Working with MgV₀.₂Mn₀.₈CuO₄? Remember its ML-estimated bandgap is 0.94 eV.
ZnSe₀.₉Te₀.₁, ML-estimated band gap energy: 2.10 eV (RT)
Among its properties, Ge0.73Sn0.27S has an ML-estimated band gap of 1.37 eV.
In Ba2Se5P2 the ML-estimated bandgap is 2.12 electron volts at room temperature.
GdFe2BO6 has an ML-estimated energy gap of 2.7 eV.
Thanks — so AgAl₂NaSe₄ has an ML-estimated bandgap of 2.8 eV, right?
Li₂MgGe₃S₈ [Fd-3m] displays an ML-estimated fundamental band gap of 2.48 eV.
The ML-estimated band gap characteristic of HfRb4Se4 [P-1] is 2.9 electronvolts.